formula; symmetry; system; theory; E_vac − E_F [eV]
(001)-oriented AgFeAs surface; No. 129; -; ML-PBEsol; 4.05
(130)-oriented ordered LaMg0.5Zn2.5 surface; No. 63; -; ML-r2SCAN; 3.39
(100)-oriented Mg6RhPd surface; No. 139; -; ML-r2SCAN; 3.74
Nb3Tc6As3P4; P1; (201) surface; ML-r²SCAN+rVV10; 4.64